Estimated by a model fitted to DFT

GaN (P63mc), Cd migration by the interstitial mechanism, wurtzite, charge +2 by ML-predicted HSE06 -> migration barrier 1.05 eV
fluorite CaF2, Cl on F's site next to a vacancy of Ca by ML-predicted HSE06 -> binding energy (positive if they attract) (Cl_F(+1) + v_Ca(0) → Cl_F–v_Ca(+1)) 3.69 eV